Estimated by a model fitted to DFT

C2/m Ni3Sn4(001) on Pm-3m FeRh(110); estimated r2SCAN+rVV10; work of separation W_sep 3 J/m2
Gd2BiO2(001) [I4/mmm] deposited on zinc orthostannate (001) [Imma] [spinel (100)]; estimated r2SCAN+rVV10 (remark: this method failed a lab check: work of separation); work of separation W_sep 2.8 J/m2
MnPd(110) [P4/mmm] deposited on barium titanate (210) [P4mm]; estimated r2SCAN+rVV10 (remark: this method failed a lab check: work of separation); work of separation W_sep 1.6 J/m2
PtCoO2(0001) [R-3m] deposited on tin dioxide (101) [P42/mnm]; estimated r2SCAN+rVV10 (remark: this method failed a lab check: work of separation); work of separation W_sep 4 J/m2
magnesium tantalate (101) [P42/mnm] deposited on indium niobate (010) [P2/c]; estimated r2SCAN+rVV10; work of separation W_sep 1.1 J/m2
nickel monosilicide (001) [Pnma] deposited on Pd3Te2(110) [Cmcm]; estimated r2SCAN+rVV10; work of separation W_sep 2.5 J/m2
platinum(111) [Fm-3m] deposited on Ti2Se(010) [Pnnm]; estimated r2SCAN+rVV10; work of separation W_sep 4.2 J/m2
copper indium diselenide (110) [I-42d] deposited on titanium trisulfide (001) [P21/m]; estimated r2SCAN+rVV10; work of separation W_sep 0.2 J/m2
titanium disilicide (010) [Fddd] deposited on Ru5Si3(100) [Pbam]; estimated r2SCAN+rVV10; work of separation W_sep 4.7 J/m2
LaCuO3(01-12) [R-3c] deposited on chrome carbide (001) [Pnma]; estimated r2SCAN+rVV10; work of separation W_sep 5.7 J/m2
calcium tungstate (112) [I41/a] deposited on copper aluminum oxide (01-12) [R-3m]; estimated r2SCAN+rVV10; work of separation W_sep 0.8 J/m2
iron platinum (101) [P4/mmm] deposited on zinc germanium nitride (010) [Pna21]; estimated r2SCAN+rVV10 (remark: this method failed a lab check: work of separation); work of separation W_sep 1.9 J/m2
bismuth(0001)/orthorhombic perovskite-structured lanthanum indate (100) interface; estimated r2SCAN+rVV10 (remark: this method failed a lab check: a work of adhesion's change between two substrates); work of separation W_sep 0.5 J/m2
nickel(100) [Fm-3m] deposited on tantalum nitride (10-10) [P-6m2]; estimated r2SCAN+rVV10; work of separation W_sep 3 J/m2
TbZn(100) [Pm-3m] deposited on indium(001) [I4/mmm]; estimated r2SCAN+rVV10; work of separation W_sep 2.2 J/m2
thorium monophosphide (100) [Fm-3m] deposited on aluminum(111) [Fm-3m]; estimated r2SCAN+rVV10; work of separation W_sep 1.3 J/m2
osmium diphosphide (010) [Pnnm] deposited on copper zinc silicon sulfide (110) [Pmn21]; estimated r2SCAN+rVV10; work of separation W_sep 0.9 J/m2
germanium selenide (100) [Pnma] deposited on bismuth oxytelluride (101) [I4/mmm]; estimated r2SCAN+rVV10; work of separation W_sep 0.4 J/m2
PtCoO2(0001) [R-3m] deposited on NbGa3(001) [I4/mmm]; estimated r2SCAN+rVV10; work of separation W_sep 5.3 J/m2
barium ditelluride (112) [I4/mcm] deposited on strontium fluoride (110) [Fm-3m]; estimated r2SCAN+rVV10; work of separation W_sep 0.6 J/m2
I-42d CdGeAs2(101) on P42/mnm MgF2(110); estimated r2SCAN+rVV10; work of separation W_sep 0.4 J/m2
I4/mmm Ca4As2O(101) on P63/m LaBr3(10-10); estimated r2SCAN+rVV10; work of separation W_sep 0.6 J/m2
Pt3Si(10-1) [C2/m] deposited on scandium diboride (10-11) [P6/mmm]; estimated r2SCAN+rVV10; work of separation W_sep 3.5 J/m2
Pnma Ir2Si(001) on Fm-3m MgSe(100); estimated r2SCAN+rVV10 (remark: this method failed a lab check: work of separation); work of separation W_sep 1.2 J/m2